At the ML-r2SCAN with hybrid band edges level, amorphous Nd0.9Ba0.1O1.05N0.26 on Si (remark: a learned potential made the glass; this method failed a lab check; 4f levels left out) shows an electron injection barrier of 0.91 eV. According to ML-r²SCAN, amorphous Hf51Zr29Lu12Si8 oxynitride with 44% N (remark: a learned potential made the glass) has an ε_s of 23.4. At the ML-r2SCAN+rVV10 with HSE06 band edges level, tetragonal CsAuCl3(112) on top of rhombohedral Ge4As2Te7(0001) shows a valence band offset E_v(film) − E_v(substrate) of -1.14 eV. According to ML-r²SCAN, the (110) surface of Ho2Ta3Ge4 (space group No. 14) has a vacuum work function of 3.04 eV. At the ML-r2SCAN with HSE06 band edges level, a PdCu3/4H-SiC(0001) Schottky contact (remark: this method failed a lab check) shows a Schottky barrier height for electrons of 1.64 eV. At the ML-HSE06 level, Ge(Cd) in CdSiGe3P2N4 (space group No. 33) (remark: further charges may be stable) shows a (+1/0) charge transition level above the VBM of 1.79 eV. At the ML-r²SCAN level, the (101) surface of CuNiO3 (space group No. 44) shows a surface energy σ of 0.97 J m⁻². According to ML-r2SCAN+rVV10, the (100) surface of Be4SiSe6 (space group Cc) has a surface energy σ of 0.58 J m⁻². At the ML-r2SCAN+U level, Li2Cr6Ni4O23 (space group No. 2) shows an effective mass of electrons of 13.1 m_e. At the ML-r²SCAN level, V(Sm)^× in Sr3La5SmSeO11 (space group No. 2) (Sm-rich) shows a defect formation enthalpy ΔH_f of 11.12 eV. According to ML-r2SCAN+rVV10 with HSE06 band edges, a film of yttrium(0001) on strontium molybdate (001) has a Schottky barrier height for electrons of 0.57 eV. At the ML-r2SCAN+rVV10 level, Ge7Sb32Te37Se24 glass (at.%) (remark: a learned potential made the glass) shows a tensile modulus of 19.8 GPa.